crystal & symmetry & method & mh* [mₑ] \\
\hline
Zn4(Nb2O4)(PO4)2·2H2O & P21/c & ML-r²SCAN+rVV10 & 5.0 \\